Predictions of a model fitted to DFT for possibly hypothetical materials (not simulated directly):

Br1 Ca2 I3 in No. 12 by ML-r2SCAN+rVV10 => electron effective mass 0.84 m0
ZrIr₃/BAs(001) interface by ML-r2SCAN with HSE06 band edges (remark: this method failed a lab check) => Schottky barrier height for electrons 1.23 eV
Mn1 Te2 Zr1 in No. 67 by ML-PBEsol => room-temperature resistivity 99 micro-ohm cm
Cu2SnTaTe5 in P2, neutral Te vacancy, Te-rich by ML-r2SCAN+rVV10 => formation energy 1.89 eV
Pd₂B/α-Ga₂O₃(0001) interface by ML-r2SCAN with HSE06 band edges (remark: this method failed a lab check) => Schottky barrier height for electrons 1.06 eV
PtCu8Au2 in Immm by ML-r2SCAN => bulk modulus B0 164 GPa
GeY2S3 in P-3m1 by ML-HSE06 => estimated E_gap 0.15 eV
Sc5SiTe4 in I4/m by ML-r2SCAN+rVV10 => rigidity modulus 39.5 GPa
Ac2 K3 Np1 Te6 in No. 12 by ML-r2SCAN+rVV10 => rigidity modulus 16.2 GPa
Au1 Cl3 Cs1 in No. 139 by ML-r2SCAN and r2SCAN+rVV10 => ε∞ 9.4
O4 Sn1 Zn2 in No. 62, at 300 kelvin by ML-r2SCAN+rVV10 => κ_lat without phonon-isotope scattering 8.2 W/mK
Tl3LaS3 in P21/m by ML-r2SCAN+rVV10 => rigidity modulus 10.7 GPa
Sc3NbCo4 in I4/mmm, (100) surface by ML-r2SCAN => electron work function 4.00 eV
Bi3 Ca7 N2 in No. 139 by ML-r2SCAN => rigidity modulus 29.5 GPa
Bi(0001)/scheelite-type LiYF₄(101) interface by ML-r2SCAN+rVV10 with HSE06 band edges => Schottky barrier height for electrons 4.20 eV
Cr1 Na4 O8 Sc3 in No. 166 by ML-HSE06 => estimated E_gap 4.91 eV
Cmc2₁ Si₂N₂O(110)/Fm-3m ZrC(100) junction by ML-r2SCAN+rVV10 (remark: this method failed a lab check) => work of separation W_sep 1.93 J/m2
Sb in No. 166, manganese dissolved at low concentration by ML-r2SCAN+rVV10 => enthalpy of solution from the pure element 0.63 eV
Ga3FeO6 in R-3, Fe vacancy, in the growth that favours it most by ML-r2SCAN with HSE06 band edges (remark: further charges may be stable) => energy of defect formation with the Fermi level at the gap centre 3.50 eV
In2 Rh3 Ti1 in No. 123, one titanium and one rhodium atom with their lattice sites swapped, charge: 0 by ML-r2SCAN => site-exchange energy for two neighboring atoms 1.32 eV
Rh(001) on MgF2(110) (rutile structure) by ML-r2SCAN+rVV10 (remark: this method failed a lab check) => work of separation W_sep 0.72 J/m2
In₀.₁₈₇₅Al₀.₁₂₅Ga₀.₆₈₇₅As/AlAs heterojunction, coherently strained to (001)-oriented In₀.₂₅Al₀.₇₅As by ML-HSE06 with spin–orbit coupling (remark: this method failed a lab check) => valence band step from AlAs to In₀.₁₈₇₅Al₀.₁₂₅Ga₀.₆₈₇₅As 0.46 eV
RuP3 in P-1, N on P's site by ML-r2SCAN with HSE06 band edges (remark: further charges may be stable) => transition level ε(0/-1) measured from the VBM 1.51 eV
Ba2 Ge4 Ni1 Zn3 in No. 25 by ML-r2SCAN => bulk modulus B0 64 GPa
amorphous Hf50Si28Lu14La8 oxide by ML-r2SCAN (remark: a learned potential made the glass) => static k value 13.6
amorphous Te₄₀As₃₇Si₁₂S₁₁ by ML-r2SCAN with HSE06's shift (remark: a learned potential made the glass; this method failed a lab check) => estimated band gap energy by the Tauc method 0.91 eV
Ca6Ti4Zn3Cu2O18 in P-1, at 300 K by ML-r2SCAN => κ_lat without phonon-isotope scattering 2.43 W/mK
I4 Rb3 Re3 Se4 in No. 225 by ML-r2SCAN+rVV10 => rigidity modulus 7.9 GPa
La3 Li2 O9 Y3 in No. 2 by ML-r2SCAN+U => bulk modulus B0 119 GPa
In3Ge2As2Ir3 in C2/m, (001) surface by ML-r2SCAN+rVV10 => electron work function 4.58 eV
Cl6 K1 Na2 Y1 in No. 146 by ML-r2SCAN+rVV10 (remark: without LO-TO splitting) => top zone-centre optical mode 274 1/cm
As2 Mg1 Th1 in No. 166 by ML-r2SCAN+rVV10 => effective mass of holes 0.67 m0